formula & symmetry & case & functional & energy cost of swapping two nearby atoms [eV] \\
\hline
Ta$_2$AgSi & Amm2 & Ag–Si antisite pair, charge: 0 & ML-r2SCAN meta-GGA & 1.06 \\
Nb$_5$S$_8$ & P312 & S–Nb antisite pair, charge: 0 & ML-r2SCAN meta-GGA & 5.87 \\
Cs$_2$NaC$_6$N$_9$ & P6$_3$/m & Cs–Na antisite pair, charge: 0 & ML-r2SCAN meta-GGA & 1.84 \\
KMnPO4·H2O & Pmn21 & H and Mn on each other's sites, charge: 0 & ML-r2SCAN meta-GGA & 1.34 \\